A fitted model's guesses for real and hypothetical materials (not first-principles results):

Q: What does ML-r²SCAN give for Mn3Pd on an a-ZrO2 substrate (remark: a learned potential made the glass; this method failed a lab check)?
A: The effective work function (EWF) is 4.34 eV.

Q: What does ML-r²SCAN+rVV10 give for La(111) on GaPO4(01−12) (berlinite structure) (remark: this method failed a lab check)?
A: The ideal work of separation is 2.52 J/m2.